Output of a DFT surrogate for possibly hypothetical materials (not calculations):

Ag6HgAl6O13 (P-1, #2) | ML-DFT (r2SCAN) | volume: 11.7 Å³ per atom